Learned estimates of DFT results for real and hypothetical materials (not simulated directly)

ML-DFT (r2SCAN) run on Pt2In2NaSe5Cl in P-1, #2 finished: E_f = -0.8 eV per atom
ML-r²SCAN+rVV10 run on F-43m InAs(100) on R-3 MgPSe3(0001) (remark: this method failed a lab check) finished: work of separation = 0.2 J m⁻²
ML-DFT (r2SCAN) run on ReScMgN4 in P3_112, #151 finished: B0 = 122 GPa
ML-DFT (r2SCAN) run on BaCa5Zr2Sc4Cu2 in P63/mmc finished: modulus of elasticity in shear = 17 GPa
ML-DFT (PBEsol) run on LiDy2Ru in Fm-3m, (110) surface finished: surface energy per unit area = 1.1 J m⁻²
ML-DFT (r2SCAN) run on HfRh/germanium(110) Schottky junction finished: interface energy per unit area = 0.3 J m⁻²
ML-DFT (r2SCAN) run on (01-12) MgPbF6 surface in R-3, #148 finished: ionization potential (IP) = 10.2 eV
ML-DFT (r2SCAN) run on Ge2AgGa in I4/mmm finished: estimated VBM–CBM gap = 0.0 eV
ML-r²SCAN+rVV10 run on amorphous Si–Ca–O–N (34.1 at.% Si, 1.4 at.% Ca, 54.2 at.% O and 10.3 at.% N) (remark: a learned potential made the glass) finished: dens. = 2.4 g/cm^3
ML-DFT (r2SCAN) run on Pt in Fm-3m, dilute Ni solute finished: E_sol relative to the pure solute element = -0.4 eV
ML-DFT (r2SCAN) run on Ce5O2 in C2/c, #15 finished: modulus of elasticity in shear = 29 GPa
ML-HSE06 + spin-orbit coupling run on Al0.3125Ga0.6875As/In0.1875Al0.6875Ga0.125As grown on AlP0.875Sb0.125(001) (remark: this method failed a lab check) finished: valence band offset Ev(Al0.3125Ga0.6875As) − Ev(In0.1875Al0.6875Ga0.125As) = 0.1 eV
ML-r²SCAN+rVV10 with HSE06 band edges run on GST(0001) [P-3m1] covered by Ti3AlN(100) [Pm-3m] (remark: this method failed a lab check) finished: n-SBH = 0.0 eV
ML-DFT (r2SCAN) run on Pt2RuTi8 in Immm, #71 finished: E_f = -0.6 eV per atom
ML-DFT (r2SCAN) run on (102) LiSiBi2 surface in I-42d, #122 finished: E_vac − EF = 4.1 eV
ML-DFT (r2SCAN) run on Pt2Pd3Ba8 in C2/m, #12 finished: Drude plasma frequency = 1.9 eV
ML-r²SCAN and r²SCAN+rVV10 run on ZnAl2As2Se in Cmc21 finished: optical dielectric constant = 7.6
an ML model of the study of adsorption in HSE06+D4 (starting from r²SCAN+rVV10's structures) run on (130) PtSn4Ni4Zr3 surface in Cmmm, #65 finished: HSE06-D4 adsorption energy of CO = -2.2 eV
ML-DFT (r2SCAN) run on Ti2Ga/boron arsenide (001) Schottky junction finished: interface energy per unit area = 0.7 J m⁻²
ML-r²SCAN+rVV10 with HSE06 band edges run on zinc chloride (010) [Pna2_1]/lithium fluoride (100) [Fm-3m] stack finished: valence band offset Ev(ZnCl2) − Ev(LiF) = 1.9 eV
ML-DFT (r2SCAN) run on Sn2Zn3BaO8 in P4_2/ncm, #138, T/K = 300 finished: lattice thermal conductivity without isotope scattering = 5 W m⁻¹ K⁻¹
ML-DFT (r2SCAN) run on BiSnIn3O8 in P-3, #147 finished: modulus of elasticity in shear = 55 GPa
ML-DFT (r2SCAN) run on (010) SnMgAsP surface in Pna2_1, #33, from the bulk band edges finished: ionization potential (IP) = 5.4 eV
ML-r²SCAN+rVV10 with HSE06 band edges run on osmium(10-10)/ML hafnium diselenide contact (remark: this method failed a lab check) finished: n-SBH = 0.4 eV
an ML model of a dielectric-dependent hybrid + spin-orbit coupling run on β-In0.25Ga1.75O3/β-YInO3 grown on β-In0.25Ga1.75O3(−201) (remark: this method failed a lab check) finished: conduction band offset Ec(β-YInO3) − Ec(β-In0.25Ga1.75O3) = 0.7 eV
ML-DFT (r2SCAN) run on (021) Ta2O5 surface in Cmcm, #63 finished: ionization potential (IP) = 7.6 eV
ML-DFT (r2SCAN) run on Zn2AgCa2 in C2/c, #15 finished: estimated VBM–CBM gap = 0.0 eV
ML-DFT (r2SCAN) run on Bi5Gd3O12 in Ia-3d, #230 finished: B0 = 75 GPa
ML-DFT (r2SCAN) run on Nb2SnZnO8 in P2, #3 finished: modulus of elasticity in shear = 64 GPa
ML-r²SCAN+rVV10 with HSE06 band edges run on SrAu2O4(110) [I4_1/a] covered by molybdenum(110) [Im-3m] (remark: this method failed a lab check) finished: n-SBH = 1.2 eV
ML-r²SCAN+rVV10 run on LiGaTe2 in I4/mcm (remark: without LO-TO splitting) finished: ω_max(Γ) = 291 1/cm
ML-DFT (r2SCAN) run on Ge3Te4 in P1, #1 finished: modulus of elasticity in shear = 10 GPa